the XeF3(11-1) [P2_1/c]/SrP(10-10) [P-62m] heterojunction was studied in ML-r²SCAN+rVV10 with HSE06 band edges, where its VBO (film − the substrate) equals -2.40 eV.
Within ML-DFT (r2SCAN), Sc2Bi (I4/mmm, No. 139) is found to have a predicted bandgap energy of 0.00 eV.
Within ML-DFT (r2SCAN), Ca5Mg5O16 (C2/m, No. 12) is found to have a formation energy of -2.28 eV/atom.
Mg7Cu17O24 (Pm) was studied in ML-DFT (r2SCAN), where its hole effective mass equals 2.62 m₀.
Ac4YN5 (I4/m, No. 87) was studied in ML-hybrid DFT (HSE06), where its predicted bandgap energy equals 0.73 eV.
Ca3MnSnMoO9 (P6_3mc, No. 186) was studied in ML-r²SCAN+U, where its hole effective mass equals 7.8 m₀.
Within ML-hybrid DFT (HSE06), a F dopant on a S site in Sc2S3 (Fddd, No. 70) (remark: further charges may be stable) is found to have a (+/0) donor level above the valence band of 2.00 eV.
amorphous 47.3Ta2O5–45ZrO2–4.7Al2O3–3.1Y2O3 (mol%) was studied in ML-r²SCAN+rVV10 (remark: a learned potential made the glass), where its mass per unit volume equals 6.88 g/cm3.
Within ML-DFT (r2SCAN), Ba2TiPd3Sb4 (P-4m2, No. 115) is found to have a predicted bandgap energy of 0.00 eV.
Within ML-r²SCAN+rVV10, barium orthostannate (001) [I4/mmm] on top of copper indium oxide (01-12) [R-3m] (remark: this method failed a lab check) is found to have a W_sep of 0.92 J m-2.
The (201) surface of Ba3SnTe4 (Cmmm) was studied in ML-r²SCAN+rVV10, where its valence band maximum below the vacuum level equals 4.34 eV.
Within ML-DFT (r2SCAN), the (001) surface of TiNiCu2 (Pmmn, No. 59) is found to have a work function φ of 4.63 eV.
Sc2AuAl2 (P4/mbm) was studied in ML-DFT (r2SCAN), where its shear modulus equals 60 GPa.
FeTi3Nb2O12 (Cmmm, No. 65) was studied in ML-hybrid DFT (HSE06), where its ε_inf equals 5.88.
Within ML-r²SCAN+rVV10, amorphous 90.8GeO2–7.1SiO2–2La2O3 (mol%) (remark: a learned potential made the glass) is found to have an E_form of -1.87 eV/atom.
a Pb0.5Sr0.5TiO3/Sr0.5Pb0.5Sn0.5Ge0.5O3 heterostructure on PbSnO3(001) was studied in an ML model of a dielectric-dependent hybrid + SOC (remark: this method failed a lab check), where its VBO (first layer − the second layer) equals 0.47 eV.
Within ML-DFT (r2SCAN), the (10-1) surface of Ba3RhC4 (C2/m, No. 12) is found to have a surface energy σ of 0.50 J m-2.
Mg2Nb2O7 (P-1) was studied in ML-DFT (r2SCAN) (remark: without LO-TO splitting), where its highest optical phonon frequency at Γ equals 903 1/cm.
MgBa3O4 (P-43m, No. 215) was studied in ML-GW (G0W0@r²SCAN), where its predicted bandgap energy equals 4.00 eV.
BaZrMoO6 (P-31c, No. 163) was studied in ML-r²SCAN and HSE06, where its ε_inf equals 3.96.
Within ML-r²SCAN+rVV10, ZnIn2Fe2Si3SnO15 (C2/m) is found to have a predicted bandgap energy of 1.94 eV.
Tl2KTiH6 (Immm, No. 71) was studied in ML-r²SCAN+U+rVV10, where its effective mass of electrons equals 0.91 m₀.
Within ML-r²SCAN+U, SrFe2V2O8 (I4_1cd, No. 110) is found to have an effective mass of electrons of 12.5 m₀.
Within ML-DFT (r2SCAN), Ti5Ge3/O-terminated diamond(111) is found to have a γ_int of -5.75 J m-2.